Estimated by a model fitted to DFT

Compound	Functional	Remark	Result
Fm-3m Cu(100) on I4/mmm BaO2(001)	estimated r2SCAN+rVV10	this method failed a lab check: work of separation	ideal work of separation (W<sub>sep</sub>) 0.89 J m-2
P63/mmc Cd(0001) on I41/a BaMoO4(101)	estimated r2SCAN+rVV10	this method failed a lab check: work of separation	ideal work of separation (W<sub>sep</sub>) 0.44 J m-2
trigonal ZrS<sub>2</sub>(0001) deposited on cubic Ge(111)	estimated r2SCAN+rVV10	-	ideal work of separation (W<sub>sep</sub>) 0.62 J m-2
hexagonal Cr<sub>2</sub>AlC(0001) deposited on hexagonal Ta<sub>5</sub>N<sub>6</sub>(0001)	estimated r2SCAN+rVV10	-	ideal work of separation (W<sub>sep</sub>) 2.78 J m-2
hexagonal Ti<sub>2</sub>GaC(0001) deposited on hexagonal Ti(10-10)	estimated r2SCAN+rVV10	-	ideal work of separation (W<sub>sep</sub>) 4.19 J m-2
fcc Au(111) deposited on α2-Ti<sub>3</sub>Al(20-21)	estimated r2SCAN+rVV10	-	ideal work of separation (W<sub>sep</sub>) 4 J m-2
cubic TiC(100) deposited on cubic Ca<sub>3</sub>SnO(100)	estimated r2SCAN+rVV10	this method failed a lab check: work of separation	ideal work of separation (W<sub>sep</sub>) 1 J m-2
I4/mmm WSi2(001) on P-4m2 InGaSb2(001) [zincblende (100)]	estimated r2SCAN+rVV10	this method failed a lab check: work of separation	ideal work of separation (W<sub>sep</sub>) 1.59 J m-2
1T-PdTe<sub>2</sub>(0001) deposited on hexagonal SrPd<sub>5</sub>(10-10)	estimated r2SCAN+rVV10	-	ideal work of separation (W<sub>sep</sub>) 2.19 J m-2
P21/c Ca3WO6(001) on P-4m2 AlInAs2(112) [zincblende (110)]	estimated r2SCAN+rVV10	-	ideal work of separation (W<sub>sep</sub>) 1.19 J m-2
cubic LuPd(100) deposited on cubic V<sub>3</sub>Sb(100)	estimated r2SCAN+rVV10	-	ideal work of separation (W<sub>sep</sub>) 3.51 J m-2
cubic TbHg(110) deposited on orthorhombic Cu<sub>3</sub>Sn(100)	estimated r2SCAN+rVV10	-	ideal work of separation (W<sub>sep</sub>) 2.17 J m-2
body-centered tetragonal In(101) deposited on antiperovskite Ti<sub>3</sub>AlN(100)	estimated r2SCAN+rVV10	-	ideal work of separation (W<sub>sep</sub>) 2.04 J m-2
TiSi<sub>2</sub>(010) [Cmcm] deposited on tetragonal Ga<sub>2</sub>AsP(001) [zincblende (100)]	estimated r2SCAN+rVV10	this method failed a lab check: work of separation	ideal work of separation (W<sub>sep</sub>) 1.98 J m-2
tetragonal NbPd<sub>3</sub>(112) deposited on orthorhombic RuB<sub>2</sub>(100)	estimated r2SCAN+rVV10	-	ideal work of separation (W<sub>sep</sub>) 4.2 J m-2
P213 RuGe(100) on P63/mmc BaAgSb(10-10)	estimated r2SCAN+rVV10	-	ideal work of separation (W<sub>sep</sub>) 1.36 J m-2
tetragonal SnO<sub>2</sub>(100) deposited on orthorhombic CaNb<sub>2</sub>O<sub>4</sub>(011)	estimated r2SCAN+rVV10	-	ideal work of separation (W<sub>sep</sub>) 2.34 J m-2
L12 ThRh<sub>3</sub>(111) deposited on C15 MgCu<sub>2</sub>(111)	estimated r2SCAN+rVV10	-	ideal work of separation (W<sub>sep</sub>) 3.58 J m-2
Pd(001)/Nb<sub>2</sub>O<sub>5</sub>(111) stack	estimated r2SCAN+rVV10	this method failed a lab check: a work of adhesion's change between two substrates	separation work 1.13 J m-2
Pb(001)/VB(111) stack	estimated r2SCAN+rVV10	this method has passed no lab check, and failed one on pairs that react	separation work 1.72 J m-2
C15 ZrW<sub>2</sub>(100) deposited on hexagonal PbI<sub>2</sub>(0001)	estimated r2SCAN+rVV10	this method failed a lab check: work of separation	ideal work of separation (W<sub>sep</sub>) 1.19 J m-2
hcp Er(10-11) deposited on hexagonal Hf(0001)	estimated r2SCAN+rVV10	-	ideal work of separation (W<sub>sep</sub>) 2.9 J m-2
L12 CuAu<sub>3</sub>(110) deposited on tetragonal AgIn<sub>5</sub>Se<sub>8</sub>(001)	estimated r2SCAN+rVV10	this method failed a lab check: work of separation	ideal work of separation (W<sub>sep</sub>) 1.04 J m-2
R-3m PtCoO2(0001) on R-3c GaF3(10-14)	estimated r2SCAN+rVV10	this method failed a lab check: work of separation	ideal work of separation (W<sub>sep</sub>) 2.26 J m-2